Machine-learning estimates, not calculations

| Crystal | Theory | Remark | Work of separation [J/m²] |
|---|---|---|---|
| P6/mmm YSi2(10-11) on R-3 ZnSnF6(01-12) | ML-estimated r2SCAN+rVV10 | this method failed a lab check: work of separation | 0.6 |
| film of F-43m GaAs(100) on Fd-3m MgAl2O4(100) | ML-estimated r2SCAN+rVV10 | - | 2.2 |
| film of P6_3/mmc Hf(10-11) on Fm-3m LiI(100) | ML-estimated r2SCAN+rVV10 | this method failed a lab check: work of separation | 0.8 |
| film of Fm-3m NbN(100) on P2_13 FeSi(100) | ML-estimated r2SCAN+rVV10 | this method failed a lab check: work of separation | 3.6 |